Approximate values: calculated results with some random noise added.

With approximate r2SCAN+rVV10 with HSE06 band edges, the valence-band offset (ZrSe$_{2}$ minus GaS) for a GaS/ZrSe$_{2}$ heterobilayer (remark: this method failed a lab check: barrier for holes) is 0.84 eV.
System: a GeBi$_{2}$Te$_{4}$/Bi$_{2}$Te$_{2}$Se heterobilayer; functional: approximate r2SCAN+rVV10 with HSE06 band edges; conduction-band offset (GeBi$_{2}$Te$_{4}$ minus Bi$_{2}$Te$_{2}$Se): about -0.05 eV.
The table lists the approximate r2SCAN with hybrid band edges valence-band offset (GaN minus Be$_{2}$Pr$_{2}$O$_{5}$) for the interface between a-Be$_{2}$Pr$_{2}$O$_{5}$ and GaN (remark: a learned potential made the glass; 4f levels left out) as about 0.4 eV.
Note that the approximate r2SCAN E$_{rel}$ (lowest found at r = 4.33 Å, q = 0, zero at the nearest pair) for chlorine on the oxygen site neighboring magnesium on the aluminum site in alpha-aluminum(III) oxide is 0.47 eV.
Note on the hydrogen interstitial in 4H-carborundum (No. 186): metastable (-/0) CTL above the VBM with approximate r2SCAN is 1.2 eV.
Approximate HSE06 predicts the complex binding energy (neutral pair from neutral constituents, energy released on pairing) for aluminum on the hafnium site neighboring lanthanum on the hafnium site in monoclinic hafnium(IV) oxide (remark: the host may rearrange around Al_Hf–La_Hf(0)) to be about 2.0 eV.
What does approximate r2SCAN+rVV10 with HSE06 band edges give for the valence-band offset (NaErS$_{2}$ minus SiO$_{2}$) of the rhombohedral NaErS$_{2}$ (10-14)/SiO$_{2}$ (001) [P4$_{1}$2$_{1}$2] interface (remark: 4f levels left out)? about 3.4 eV.
The approximate HSE06 data give the change in the band discontinuities ΔE$_{v}$ and ΔE$_{c}$ (In$_{0.25}$Ga$_{0.75}$As minus GaAs) for substitutional Al on the Ga or In site at the In$_{0.25}$Ga$_{0.75}$As/GaAs(001) heterointerface (1.56·10¹⁴ at./cm²) as about 0.0 eV.
What does approximate r2SCAN give for the migration energy (E$_{m}$) for three-dimensional transport of S migration by the interstitial mechanism in BAs (F-43m, zinc-blende, charge 0)? about 1.5 eV.
As for Si in place of Al or Ga at the interface of AlN on GaN(0001) (2.85×10¹⁴ per cm²), the interface segregation energy with respect to a bulk-like site in GaN with approximate HSE06 comes out at about 0.2 eV.
[approximate HSE06] The migration energy (E$_{m}$) for three-dimensional transport for interstitial hafnium ($\mathrm{Hf_{i}}$) diffusion in rhombohedral lanthanum aluminium oxide (charge state +4) (remark: In r2SCAN a form with the displaced host atom further from the guest, or the host further rearranged, lies up to 0.5 eV below the lowest compact form) is 3.16 eV.
Applied to vacancy-mediated tellurium diffusion on the silicon sublattice in Si (elemental silicon) (charge state 0, unpaired electrons: 2) (remark: If the spin changes on the way, to 0 unpaired electrons, the barrier in r2SCAN could be as low as 1.95 eV; If the spin changes on the way, to 0 unpaired electrons, the barrier in HSE06 could be as low as 1.97 eV), approximate HSE06 gives the highest saddle-point energy for solute jumps as about 0.30 eV.
The value we adopt for the approximate HSE06 (3-/-) CTL below the CBM of an oxygen vacancy neighboring an oxygen vacancy in cubic yttrium sesquioxide (No. 206) (remark: at or just beyond a band edge in HSE06) is about -0.36 eV.
For a system consisting of Ca on Hf's site next to Y on Hf's site in monoclinic HfO2 (P21/c), the approximate HSE06 metastable (3-/2-) CTL below the CBM is 4.8 eV.
For carbon on the nitrogen site neighboring magnesium on the aluminum site in AlN (aluminium nitride), approximate HSE06 gives the metastable (+/2+) CTL below the CBM as about 4.56 eV.
Our approximate HSE06 estimate of the site energy w.r.t. the main interface site (substituting for As, 4th GaAs atomic layer) for carbon substituted for arsenic at the interface of Al$_{0.25}$Ga$_{0.75}$As grown on GaAs(001) (1.56·10¹⁴ at./cm²) is about 0.1 eV.
Q: What is the approximate HSE06 migration barrier within the (0 0 1) plane for interstitial lithium ($\mathrm{Li_{i}}$) diffusion in hexagonal lanthanum sesquioxide (charge state +1) (remark: The lowest form's or the saddle's largest moves, in the smaller cell and then in HSE06, add up to over 0.8 Å, so HSE06's value is less sure)? A: about 0.5 eV.
The approximate r2SCAN free energy of solute segregation to grain boundaries for Tc in Al at 450 K is about -0.37 eV.
